Formula	Space group	System	Theory	Remark	Result
Ag2BaF8	C2/m	-	ML-r²SCAN and HSE06	-	static dielectric constant κ 7
MnFe3(TaO4)4	Pmn21	-	ML-r²SCAN+U	-	effective mass of a hole (m*h) 8 m_e
hexagonal Mg(101̄1) on orthorhombic Ca₂Sn(001)	-	-	ML-r²SCAN+rVV10 with HSE06 band edges	this method failed a lab check	ΦBn 0.3 eV
Gd₃Ge₁₃Ru₄	Pm3̄n	-	ML-DFT-r2SCAN	-	bulk modulus B 120 GPa
La₃NSSe₂(201)	C2/m	from the bulk band edges	ML-DFT-r2SCAN	-	E_vac − E_VBM 5.1 eV
Ag2MnV3S8	P213	-	ML-r²SCAN+rVV10	-	plasma frequency ωp 0.9 eV
O₄ScV	Cmcm	zinc substitutional on scandium (Zn_Sc), in the growth environment that most promotes this defect	ML-r²SCAN with HSE06 band edges	further charges may be stable	midgap formation energy 0.9 eV
amorphous Si26Ge14As4S56	-	-	an ML model of a learned potential	-	density ρ 2.1 g/cm3